1. Fm-3m Au(111)/Fm-3m LaMg₃(111) junction: ML-r2SCAN+rVV10 (remark: this method failed a lab check) work of separation per unit area 3.0 J/m^2
2. P4/mmm TiAl(110)/C2/m Pt₃Si(11-1) junction: ML-r2SCAN+rVV10 (remark: this method failed a lab check) work of separation per unit area 4.3 J/m^2
3. R-3m Sb(0001) on Pm-3m LaPd3(110): ML-r2SCAN+rVV10 (remark: this method failed a lab check) work of separation per unit area 2.1 J/m^2
4. I4₁/amd ScVO₄(110)/Pnma Sr₂Sn(100) junction: ML-r2SCAN+rVV10 (remark: this method failed a lab check) work of separation per unit area 1.1 J/m^2
5. I4/mcm Cr₅B₃(101)/I4/mcm CuAl₂(101) junction: ML-r2SCAN+rVV10 (remark: this method failed a lab check) work of separation per unit area 4.0 J/m^2
6. P4₂/mnm IrO₂(100)/R-3m KHoS₂(0001) junction: ML-r2SCAN+rVV10 (remark: this method failed a lab check) work of separation per unit area 0.7 J/m^2
7. I4₁/amd YSi₂(001)/Pm-3m PrMg(110) junction, coincidence cell 2: ML-r2SCAN+rVV10 (remark: this method failed a lab check) work of separation per unit area 2.3 J/m^2
8. I4/mmm ZrH₂(101)/Pnma Tl₂BeF₄(100) junction: ML-r2SCAN+rVV10 (remark: this method failed a lab check) work of separation per unit area 0.7 J/m^2
9. P-4m2 AlInP₂(100) [zincblende (110)]/Ibam Na₃AgO₂(001) junction: ML-r2SCAN+rVV10 (remark: this method failed a lab check) work of separation per unit area 1.0 J/m^2
10. P-6m2 NbN(10-11)/P6₃/mmc MoTe₂(0001) junction: ML-r2SCAN+rVV10 (remark: this method failed a lab check) work of separation per unit area 1.5 J/m^2
11. Pm-3m MgAg(110)/Pbcn BiVO₄(010) junction: ML-r2SCAN+rVV10 (remark: this method failed a lab check) work of separation per unit area 1.2 J/m^2
12. P4₂/mnm GeO₂(100)/P6₃mc GaN(11-20) junction: ML-r2SCAN+rVV10 (remark: this method failed a lab check) work of separation per unit area 1.1 J/m^2